Predictions of a model fitted to DFT (not simulated directly)

Task: estimate the ML-HSE06 with spin–orbit coupling result for the AlGaP (Al fraction 0.9375)/Al0.25Ga0.75As0.375P0.625 heterojunction on In0.25Al0.75P(001) (remark: this method failed a lab check).
Answer: electron barrier from the first layer into the second 0.5 eV

Task: estimate the ML-HSE06 with spin–orbit coupling result for the AlAs0.5P0.25Sb0.25/AlPSb (Sb fraction 0.125) heterojunction on GaAs(001) (remark: this method failed a lab check).
Answer: electron barrier from the first layer into the second -0.3 eV

Q: What does ML-HSE06 with spin–orbit coupling give for the In0.6875Al0.1875Ga0.125As0.6875P0.3125/InGaAs (In fraction 0.5) heterojunction on MgSe(110) (remark: this method failed a lab check)?
A: The electron barrier from the first layer into the second is -0.2 eV.

Task: estimate the ML-HSE06 with spin–orbit coupling result for the InGaAs (In fraction 0.25)/AlAs heterojunction on ZnS0.25Te0.75(110) (remark: this method failed a lab check).
Answer: electron barrier from the first layer into the second 0.8 eV

Task: estimate the ML-HSE06 with spin–orbit coupling result for the In0.5Al0.5As0.375P0.625/AlGaAs (Al fraction 0.3125) heterojunction on GaAs(001) (remark: this method failed a lab check).
Answer: electron barrier from the first layer into the second 0.0 eV

Q: What does ML-HSE06 with spin–orbit coupling give for the In0.625Al0.1875Ga0.1875As/Al0.3125Ga0.6875As0.4375Sb0.5625 heterojunction on InP(001) (remark: this method failed a lab check)?
A: The electron barrier from the first layer into the second is 0.7 eV.

Task: estimate the ML-HSE06 with spin–orbit coupling result for the Zn0.8125Mg0.1875S0.3125Se0.6875/Si heterojunction on Si0.25Ge0.75(110) (remark: this method failed a lab check).
Answer: electron barrier from the first layer into the second -0.3 eV

Q: What does ML-HSE06 with spin–orbit coupling give for the ZnSe/Zn0.9375Mg0.0625S0.75Te0.25 heterojunction on Ge0.875Sn0.125(110) (remark: this method failed a lab check)?
A: The electron barrier from the first layer into the second is 0.0 eV.

Q: What does ML-HSE06 with spin–orbit coupling give for In0.25Al0.0625Ga0.6875Sb/GaSb on In0.5Al0.5As(001) (remark: this method failed a lab check)?
A: The electron barrier from the first layer into the second is 0.1 eV.

Task: estimate the ML-HSE06 with spin–orbit coupling result for the InGaAs (In fraction 0.875)/InPSb (Sb fraction 0.5625) heterojunction on InP0.75Sb0.25(001) (remark: this method failed a lab check).
Answer: electron barrier from the first layer into the second 0.5 eV

Q: What does ML-HSE06 with spin–orbit coupling give for the InAlN (In fraction 0.125)/In0.25Al0.375Ga0.375N heterojunction on ZnO(0001) (remark: this method failed a lab check)?
A: The electron barrier from the first layer into the second is -0.9 eV.

Task: estimate the ML-HSE06 with spin–orbit coupling result for the Cd0.4375Mg0.5625S0.8125Te0.1875/AlPSb (Sb fraction 0.625) heterojunction on InP(001) (remark: this method failed a lab check).
Answer: electron barrier from the first layer into the second 0.4 eV

Task: estimate the ML-HSE06 with spin–orbit coupling result for the In0.75Al0.25As0.3125P0.125Sb0.5625/Hg0.3125Mg0.6875S0.0625Se0.125Te0.8125 heterojunction on Zn0.3125Mg0.6875Te(110) (remark: this method failed a lab check).
Answer: electron barrier from the first layer into the second 0.5 eV

Task: estimate the ML-HSE06 with spin–orbit coupling result for In0.3125Ga0.6875As0.8125Sb0.1875/In0.25Al0.75P on MgS(001) (remark: this method failed a lab check).
Answer: electron barrier from the first layer into the second 0.2 eV

Task: estimate the ML-HSE06 with spin–orbit coupling result for the InAsP (P fraction 0.25)/AlAsSb (Sb fraction 0.875) heterojunction on AlSb(001) (remark: this method failed a lab check).
Answer: electron barrier from the first layer into the second 1.3 eV

Task: estimate the ML-HSE06 with spin–orbit coupling result for the InGaP (In fraction 0.1875)/Al0.5Ga0.5As0.6875Sb0.3125 heterojunction on GaAs0.3125P0.6875(001) (remark: this method failed a lab check).
Answer: electron barrier from the first layer into the second -0.3 eV

Q: What does ML-HSE06 with spin–orbit coupling give for the InGaP (In fraction 0.5)/In0.4375Ga0.5625As0.75Sb0.25 heterojunction on InP(001) (remark: this method failed a lab check)?
A: The electron barrier from the first layer into the second is -0.4 eV.

Q: What does ML-HSE06 with spin–orbit coupling give for the InAlAs (In fraction 0.75)/InGaAs (In fraction 0.8125) heterojunction on GaSb(001) (remark: this method failed a lab check)?
A: The electron barrier from the first layer into the second is -0.3 eV.

Task: estimate the ML-HSE06 with spin–orbit coupling result for CdSe/In0.9375Al0.0625As on Al0.875Ga0.125Sb(001) (remark: this method failed a lab check).
Answer: electron barrier from the first layer into the second -0.2 eV

Q: What does ML-HSE06 with spin–orbit coupling give for In0.3125Al0.6875As0.0625P0.9375/In0.3125Al0.6875P on GaAs(001) (remark: this method failed a lab check)?
A: The electron barrier from the first layer into the second is 0.0 eV.

Q: What does ML-HSE06 with spin–orbit coupling give for the In0.375Ga0.625As0.5625P0.4375/In0.25Al0.25Ga0.5As0.0625P0.9375 heterojunction on In0.125Ga0.875As(001) (remark: this method failed a lab check)?
A: The electron barrier from the first layer into the second is 0.3 eV.

Q: What does ML-HSE06 with spin–orbit coupling give for the InGaAs (In fraction 0.5)/ZnSe heterojunction on Si0.75Ge0.25(001) (remark: this method failed a lab check)?
A: The electron barrier from the first layer into the second is 0.4 eV.

Task: estimate the ML-HSE06 with spin–orbit coupling result for the GaAsSb (Sb fraction 0.8125)/In0.5625Ga0.4375As0.8125Sb0.1875 heterojunction on GaSb(001) (remark: this method failed a lab check).
Answer: electron barrier from the first layer into the second -0.5 eV

Task: estimate the ML-HSE06 with spin–orbit coupling result for In0.125Al0.375Ga0.5N/In0.3125Al0.5Ga0.1875N on GaN(0001) (remark: this method failed a lab check).
Answer: electron barrier from the first layer into the second -0.4 eV

Task: estimate the ML-HSE06 with spin–orbit coupling result for the HgMgSe (Hg fraction 0.6875)/AlGaSb (Al fraction 0.0625) heterojunction on Hg0.5Cd0.5S(110) (remark: this method failed a lab check).
Answer: electron barrier from the first layer into the second 1.1 eV

Q: What does ML-HSE06 with spin–orbit coupling give for the In0.8125Ga0.1875As0.875Sb0.125/InGaSb (In fraction 0.125) heterojunction on Al0.875Ga0.125As(001) (remark: this method failed a lab check)?
A: The electron barrier from the first layer into the second is 0.6 eV.

Q: What does ML-HSE06 with spin–orbit coupling give for the AlGaAs (Al fraction 0.625)/AlGaAs (Al fraction 0.5) heterojunction on In0.0625Al0.875Ga0.0625As(001) (remark: this method failed a lab check)?
A: The electron barrier from the first layer into the second is 0.0 eV.

Q: What does ML-HSE06 with spin–orbit coupling give for the InGaAs (In fraction 0.125)/AlAsSb (Sb fraction 0.625) heterojunction on GaSb(001) (remark: this method failed a lab check)?
A: The electron barrier from the first layer into the second is 1.0 eV.

Task: estimate the ML-HSE06 with spin–orbit coupling result for the AlSb/MgS0.125Se0.75Te0.125 heterojunction on GaAs(110) (remark: this method failed a lab check).
Answer: electron barrier from the first layer into the second 0.2 eV

Q: What does ML-HSE06 with spin–orbit coupling give for the Al0.3125Ga0.6875As0.0625P0.9375/InGaP (In fraction 0.1875) heterojunction on Al0.375Ga0.625P(110) (remark: this method failed a lab check)?
A: The electron barrier from the first layer into the second is 0.0 eV.

Task: estimate the ML-HSE06 with spin–orbit coupling result for In0.5Al0.5Sb/In0.0625Al0.9375As on In0.5Al0.5Sb(001) (remark: this method failed a lab check).
Answer: electron barrier from the first layer into the second -0.6 eV

Task: estimate the ML-HSE06 with spin–orbit coupling result for In0.375Ga0.625As/Al0.3125Ga0.6875As0.75Sb0.25 on InAs(001) (remark: this method failed a lab check).
Answer: electron barrier from the first layer into the second 0.5 eV